These calculated values have been blurred a little, so none is exact.

According to approximate r2SCAN, the energy at the Si site in bulk Si$_{0.5}$Ge$_{0.5}$ relative to the main interface site for the Si$_{0.5}$Ge$_{0.5}$/Si(111) heterojunction with Zn on an interfacial Ge or Si site (at a coverage of 1.95 × 10¹⁴ atoms cm⁻²) (remark: the alloy is an ordered stand-in) equals -0.05 eV.
Estimated binding energy (neutral pair from neutral constituents, energy cost of separating the pair) for N on O's site next to Sn on Zn's site in wurtzite ZnO (P63mc) (approximate HSE06): about 2.72 eV.
The table lists the approximate HSE06 E$_{seg}$ (from bulk Ge) for P substituting for Ge at the interface between GaAs and the Ge(001) substrate (at a coverage of 1.55 × 10¹⁴ atoms cm⁻²) as -0.14 eV.
Method: approximate HSE06 + SOC; property: electron SBH shift; structure: sample 2 of the junction between Si$_{0.5}$Ge$_{0.5}$ and amorphous Ti$_{0.33}$(Si,Ge)0.67 with Sb in place of Ge (atomic layer 1, site 3, first coordination shell: 1 Ti, 2 Ge, 1 Si); value: about -0.4 eV.
Modelling S_As at the In$_{0.5}$Al$_{0.5}$As/In$_{0.5}$Ga$_{0.5}$As(001) interface (at a coverage of 0.72 × 10¹⁴ atoms cm⁻²) with approximate r2SCAN, one finds that the interface segregation energy with respect to a bulk-like site in In$_{0.5}$Ga$_{0.5}$As is 0.1 eV.
When interstitial Cu at the Si$_{0.5}$Ge$_{0.5}$/Si(111) interface (at a coverage of 1.95 × 10¹⁴ atoms cm⁻²) (remark: another sort of site lies lower; the alloy is an ordered stand-in) is treated with approximate r2SCAN, the interface segregation energy with respect to a bulk-like site in Si$_{0.5}$Ge$_{0.5}$ is -0.25 eV.
For Sn in a void of the film (site 1, with 7 Si as neighbours) at a contact of amorphous Mo0.33Si0.67 on Si, sample 3, approximate HSE06 + SOC gives the electron SBH shift as -0.07 eV.
The value we adopt for the approximate r2SCAN energy barrier for migration within the (0 0 1) plane of Cu migration by the interstitial mechanism in Al2O3 (R-3c, corundum, charge +1) is about 1.57 eV.
Going by approximate r2SCAN, the migration barrier for 3D percolation for interstitial B diffusion in Mo should be about 1.3 eV.
The interface segregation energy with respect to a bulk-like site in Al$_{0.25}$Ga$_{0.75}$As obtained with approximate r2SCAN for Cl as an interstitial at the interface of Al0.25Ga0.75As on GaAs(001) (1.56×10¹⁴ per cm²) is 0.0 eV.
Here the valence band lineup (TiS$_{3}$ measured from HfO$_{2}$) for monoclinic TiS$_{3}$ (001) on top of HfO$_{2}$ (001) [Pbca] is given by approximate r2SCAN+rVV10 with HSE06 band edges as 3.05 eV.
The approximate r2SCAN unrelaxed interfacial separation energy per unit area for largely disordered Au$_{3}$Hf on top of amorphous HfSiO$_{4}$, interfacial oxygen 4.5 nm⁻² (remark: a learned potential made the glass) is about 2.52 J m⁻².
System: tungsten containing dissolved technetium at 400 kelvin; functional: approximate r2SCAN; grain boundary segregation free energy: about -0.74 eV.
For La on Hf's site next to Ti on Hf's site in HfZrO4 (Pc, an ordered alloy), approximate HSE06 gives the (2−/3−) triple acceptor level above the valence band as about 4.7 eV.
Note that the approximate r2SCAN metastable (0/−) acceptor level above the valence band for an O–Ti defect pair (O$_{\mathrm{i}}$–Ti$_{\mathrm{Hf}}$) in monoclinic HfO$_{2}$ (No. 14) is about 1.5 eV.
Estimated migration barrier for 3D percolation for interstitial Ni diffusion in Cu$_{2}$O (No. 224, cuprite, q = 0) (remark: At the highest saddle the closed shell isn't the lowest electronic state) (approximate HSE06): 0.37 eV.
